# Values estimated by a neural network

ML-r2SCAN run on AlP(110) contacted by Er3Si5 finished: interfacial energy = 0.16 J m⁻²
ML-r²SCAN with HSE06 band edges run on 4H-SiC(000-1) contacted by PtSi (remark: this method failed a lab check) finished: electron barrier height = 1.43 eV
ML-r2SCAN run on HfTi3Mn3Co [R-3m, No. 166], (01-15) slab finished: surface energy γ = 2.11 J m⁻²
ML-r²SCAN+rVV10 run on Na2Li2CaAs2 [P2_1, No. 4] finished: conduction-band effective mass = 0.231 m0